Estimated by a model fitted to DFT

| Crystal | Theory | Remark | Work per unit area to separate the interface into two free surfaces [J/m^2] |
|---|---|---|---|
| orthorhombic HfTe<sub>5</sub>(010) on top of α-BaCu<sub>2</sub>S<sub>2</sub>(101) | estimated r2SCAN+rVV10 | this method failed a lab check: work of separation | 0.7 |
| fluorite-type HgF<sub>2</sub>(110) on top of perovskite CaSnO<sub>3</sub>(010) | estimated r2SCAN+rVV10 | - | 1.7 |
| tetragonal WSi<sub>2</sub>(101) on top of tetragonal Pd<sub>4</sub>S(110) | estimated r2SCAN+rVV10 | - | 4 |
| orthorhombic SrSn(001) on top of trigonal MgAl<sub>2</sub>C<sub>2</sub>(10-11) | estimated r2SCAN+rVV10 | this method failed a lab check: work of separation | 1 |